Q: What does ML-r²SCAN with hybrid band edges give for the a-Hf₀.₈Ta₀.₂O₂.₁/4H-SiC interface (remark: a learned potential made the glass; this method failed a lab check)?
A: The conduction band offset (CBO, barrier for electrons) is 0.7 eV.